Machine-learning estimates for materials that may not exist (not first-principles results)

[ML-r2SCAN] glassy Si23.3Ti10O66.7 (remark: a learned potential made the glass): εs = 6.12